Formula	Symmetry	Functional	Valence-band density-of-states effective mass [m_0]
N18H14Te	C2/c	ML-r2SCAN+rVV10	9.4
SrZnTeO	P3c1	ML-r2SCAN meta-GGA	1.43
ScMoO4Cl	C2/m	ML-r2SCAN meta-GGA	7.0
BiPaSe4	P2/m	ML-r2SCAN+rVV10	1.42
NiTe2PI2	P-1	ML-r2SCAN+rVV10	3.52
C15H15ClB4	P21/m	ML-r2SCAN+rVV10	6.9
SnSeS	P2_1/c	ML-r2SCAN+rVV10	2.69
BaAl4O7	Pmn2_1	ML-r2SCAN+rVV10	10.4
K2TiAs2S6	C2/m	ML-r2SCAN+rVV10	1.58
ThS2Br2	C2/m	ML-r2SCAN+rVV10	7.7
Rb2Sb4S7	P-1	ML-r2SCAN+rVV10	3.47
C20F30Br2Np	Fmm2	ML-r2SCAN+rVV10	9.1
Na2CuScF7	Pnma	ML-r2SCAN meta-GGA	14.6
Sr3Bi4O9	R3	ML-r2SCAN meta-GGA	3.41
C10H8Cl3N3OS	P-1	ML-r2SCAN+rVV10	8.3
NaDyMgMoO6	P2_1	ML-r2SCAN meta-GGA	10.5
Sr3BiGaO6	P21/c	ML-r2SCAN meta-GGA	2.80
K2In2B2P4O16(OH)2	P2_1/c	ML-r2SCAN meta-GGA	12.3
Mg3Tl8Ge3S18	P1	ML-r2SCAN+rVV10	3.13
Ba3P3N7	P2/c	ML-r2SCAN meta-GGA	3.89
BaCdZr2N4	Cmcm	ML-r2SCAN meta-GGA	1.40
CsTi4FeO9	P-1	ML-r2SCAN+U	16.2
V3LaCo2Ta2O12	Pm	ML-r2SCAN+U	7.6
K2CrF5	Pnma	ML-r2SCAN+U	28.4
ZnAl2GeSb4	P222_1	ML-r2SCAN meta-GGA	0.65
C10H8I3N3OS	P-1	ML-r2SCAN+rVV10	5.5
NaW(O2)F5	Fmm2	ML-r2SCAN+U	18.8
RbCr3O8	C2/m	ML-r2SCAN+U	11.8
BaSrZn2F8	I-4	ML-r2SCAN meta-GGA	15.8
Cr(N2H5)2(TeO4)2	P-1	ML-r2SCAN+rVV10	13.0
Ag2CoKF6	P-1	ML-r2SCAN+U	13.3
K2CeZnO4	I-4	ML-r2SCAN+U	6.9